The following values are all machine-learning estimates of the named functional's results, rather than calculations or measurements. Some random noise has been added.

Q: What is the ML-estimated HSE06 hybrid DFT association energy (neutral pair from neutral constituents, isolated defects minus complex) for a defect pair of an interstitial tantalum atom and an interstitial hafnium atom in 4H-SiC? A: about 2.6 eV.
If ML-estimated HSE06 hybrid DFT is used for the Mn$_{i}$–Sc$_{i}$ center in cubic Y$_2$O$_3$ (Ia$\bar{3}$, #206), the resulting binding energy (positive if they attract) (between neutral defects) is 0.5 eV.
Note that the ML-estimated r2SCAN meta-GGA relaxed separation energy per unit area for the Sn (100)/wurtzite-type ZnO (10-10) interface with 5.1 atoms/nm² of fluorine (remark: not checked against measurements) is 1.08 J/m^2.
Here the binding energy (positive if they attract) (between neutral defects) for Sb on Ga's site next to interstitial Cu in CuAu-I ordered InGaAs2 (P-4m2, an ordered alloy) is given by ML-estimated HSE06 hybrid DFT as 0.69 eV.
Note that the ML-estimated r2SCAN meta-GGA bulk-to-interface transfer energy (dopant energy at the best interface site minus that in the semiconductor) for an extra tantalum atom between lattice sites at the Er/Si (001) interface (remark: an idealized interface) is about -2.1 eV.
In this work, the binding energy (positive if they attract) (between neutral defects) for the complex formed by a barium-on-gallium substitution and chromium at an interstitial site (Ba_Ga–Cr_i) in zinc-blende gallium antimonide at the ML-estimated HSE06 hybrid DFT level is 1.29 eV.
The value we adopt for the ML-estimated r2SCAN meta-GGA segregation energy (negative when the best interface site is more stable than a site inside the semiconductor) of one niobium atom in an interstitial position at the interface of YIr on Si (001) (remark: an idealized interface) is about -1.4 eV.
